1. monoclinic K2Mo2O7 in C2/m: ML-DFT-r2SCAN predicted band gap 4.15 eV